A fitted model's guesses for real and hypothetical materials.

| compound | space group | case | functional | 4ph percentage of the scattering rate of heat-carrying modes |
|---|---|---|---|---|
| Li1 O3 Sb1 | R-3 | 300 K | ML-r2SCAN | 10.2 |
| B2 Cl1 Gd1 O6 Sr2 | P4/nmm | 300 K | ML-r2SCAN | 13.7 |